Estimates, from a fitted model

ML-estimated band gap [eV]
Co0.98Pd0.02P2 = 0.36
Co₀.₂₆Dy₀.₇₄VO₄ = 2.26
Ba₂.₉₅Sr₀.₀₅Y₂B₆O₁₅ (Ia-3) = 5.48
Cs₂ZnSn₀.₄₅Ge₂.₅₅S₈ = 3.07
Ag₃B₆ClO₁₀ = 3.95
LiIn₁.₉₂Tl₀.₀₈CuSe₄ = 1.42
Ga₀.₄₉In₀.₈As₀.₅₁P₀.₂ = 0.66
Nd₀.₁Gd₀.₉H₃O₃ = 5.64
AlBiO₄Sn = 2.64
Ga₂K₂Se₅ (C2/c) = 2.19
Ag₂F₂GeO₆Se₂ = 3.31
LaMg₀.₀₂Cr₀.₉₈O₃ = 3.02
La₀.₉₆Cl₀.₀₄F₃ = 8.38
PAuO4 = 2.65
I₃P₂Pt₄ = 1.34
Ca0.97Ba0.03O = 6.71